Formula	Functional	Remark	Static dielectric constant
amorphous silicon zirconium yttrium oxide (Si$_{0.54}$Zr$_{0.24}$Y$_{0.22}$O$_{1.89}$)	ML-DFT (r2SCAN)	a learned potential made the glass	10.1